Estimates from a network trained on simulations for known or invented materials (not first-principles results)

| crystal | symmetry | method | remark | result |
|---|---|---|---|---|
| Sc4Nb4C3N5 | P4mm | ML-r²SCAN | - | predicted band gap Eg 0.00 eV |
| Ga0.8125Al0.1875N–Al0.8125In0.1875N heterointerface, strained to AlN (0001) | - | ML-HSE06+SOC | this method failed a lab check | valence-band edge of Al0.1875Ga0.8125N above that of In0.1875Al0.8125N 0.14 eV |
| BaFeGe3 | I4mm | ML-r²SCAN | - | ΔHf -0.22 eV per atom |
| BaO3 (010) | Aea2 | ML-r²SCAN | - | surface energy σ 0.45 J/m² |
| In(101) on Al-ended Ti2AlC(0001) (211 MAX structure) | - | ML-r2SCAN+rVV10 | this method failed a lab check | work of separation 1.49 J/m² |
| CaF4Pb | P4/mmm | ML-HSE | - | high-frequency relative permittivity 2.62 |
| Fm-3m Li2O(111) on R-3m KSmS2(0001) | - | ML-r2SCAN+rVV10 with HSE06 band edges | 4f levels left out | valence-band edge of Li2O above that of KSmS2 -1.45 eV |
| amorphous Ti90Sr10 oxide | - | ML-r2SCAN with HSE06's shift | a learned potential made the glass; this method failed a lab check | predicted band gap energy by the Tauc method 4.08 eV |